Machine-learning estimates, not calculations

Calculations on Pt₆Si₅(001) [P2₁/m] covered by Dy(101̄1) [P6₃/mmc] with ML-predicted r2SCAN+rVV10 yield a W_sep of 4.09 J m⁻².
Calculations on RbNdO₂(101̄4) [R3̄m] covered by Hf₂Si(101) [I4/mcm] with ML-predicted r2SCAN+rVV10 (remark: this method failed a lab check: work of separation) yield a W_sep of 1.21 J m⁻².
Calculations on ZnO(112̄0) [P6₃mc] covered by ZrW₂(110) [Fd3̄m] with ML-predicted r2SCAN+rVV10 (remark: this method failed a lab check: work of separation) yield a W_sep of 3.16 J m⁻².
With ML-predicted r2SCAN+rVV10, we obtain for Sb(0001) [R3̄m] covered by NiB(111) [Cmcm] a W_sep of 1.04 J m⁻².
Calculations on Nb₅B₆(010) [Cmmm] covered by HfIr₃(110) [Pm3̄m] with ML-predicted r2SCAN+rVV10 yield a W_sep of 5.46 J m⁻².
Calculations on Ce(001) on SnO2(100) (rutile structure) with ML-predicted r2SCAN+rVV10 (remark: this method failed a lab check: a work of adhesion's change between two substrates) yield a W_sep of 5.25 J m⁻².
Calculations on Ti-ended CaTiO₃(010) (orthorhombic perovskite type) covered by Pb(001) with ML-predicted r2SCAN+rVV10 (remark: this method failed a lab check: a work of adhesion's change between two substrates) yield a W_sep of 0.45 J m⁻².
Calculations on TlBiS₂(101̄4) [R3̄m] covered by As(0001) [R3̄m] with ML-predicted r2SCAN+rVV10 (remark: this method failed a lab check: work of separation) yield a W_sep of 0.35 J m⁻².
Calculations on NbIr₃(110) [Pm3̄m] covered by TaSe₃(001) [P2₁/m] with ML-predicted r2SCAN+rVV10 yield a W_sep of 2.47 J m⁻².
With ML-predicted r2SCAN+rVV10, we obtain for I4/mmm Rb2CaH4(001) on P4/nmm CaHBr(001) a W_sep of 0.15 J m⁻².
Calculations on Pt₂Si(112) [I4/mmm] covered by LaH₂(111) [Fm3̄m] with ML-predicted r2SCAN+rVV10 yield a W_sep of 2.62 J m⁻².
With ML-predicted r2SCAN+rVV10, we obtain for TmAu(110) [Pm3̄m] covered by Ba₂Nb₅O₉(001) [P4/mmm] a W_sep of 1.82 J m⁻².